Surrogate-model predictions

Crystal & Method & Work of separation [J/m²] \\
\hline
B2 HoMg(100) with a tetragonal MnIr(112) overlayer & ML-r2SCAN+rVV10 & 3.55 \\